Approximate values from a learned model for possibly hypothetical materials (not simulated directly):

| Formula | Symmetry | Functional | Im ε_inter at ħω = 0.5 eV |
|---|---|---|---|
| Zr4NS | C2/m | ML-DFT-r2SCAN | 40.5 |